Crystal & Theory & Remark & Result \\
\hline
In0.125Al0.875As0.25Sb0.75/InAs on a (001) AlAs0.5P0.5 substrate & ML-HSE06 + SOC & this method failed a lab check & valence band offset of In0.125Al0.875As0.25Sb0.75 with respect to InAs 0.29 eV \\
Hg0.4375Cd0.5625Te/In0.5Al0.5Sb on GaSb(001) & ML-HSE06 + SOC & this method failed a lab check & valence band offset of Hg0.4375Cd0.5625Te with respect to In0.5Al0.5Sb -0.17 eV \\
Al0.3125Ga0.6875As0.9375P0.0625/InP on a (110) GaAs substrate & ML-HSE06 + SOC & this method failed a lab check & valence band offset of Al0.3125Ga0.6875As0.9375P0.0625 with respect to InP 0.03 eV \\
Ge/In0.0625Al0.8125Ga0.125As on a (001) Ge0.96875Sn0.03125 substrate & ML-HSE06 + SOC & this method failed a lab check & valence band offset of Ge with respect to In0.0625Al0.8125Ga0.125As 1.06 eV \\
InxAl1−xP (x = 0.3125)/InxAl1−xAs (x = 0.125) on a (001) GaAs substrate & ML-HSE06 + SOC & this method failed a lab check & valence band offset of In0.3125Al0.6875P with respect to In0.125Al0.875As -0.40 eV \\
AlAs1−xPx (x = 0.3125)/In0.125Al0.625Ga0.25As0.375P0.625 on a (001) GaAs substrate & ML-HSE06 + SOC & this method failed a lab check & valence band offset of AlAs0.6875P0.3125 with respect to In0.125Al0.625Ga0.25As0.375P0.625 -0.09 eV \\
ZnSe1−xTex (x = 0.5)/ZnS1−xTex (x = 0.6875) on a (001) InP substrate & ML-HSE06 + SOC & this method failed a lab check & valence band offset of ZnSe0.5Te0.5 with respect to ZnS0.3125Te0.6875 -0.14 eV \\
ZnxCd1−xSe (x = 0.1875)/ZnxMg1−xSe (x = 0.25) on a (001) InP substrate & ML-HSE06 + SOC & this method failed a lab check & valence band offset of Zn0.1875Cd0.8125Se with respect to Zn0.25Mg0.75Se 0.66 eV \\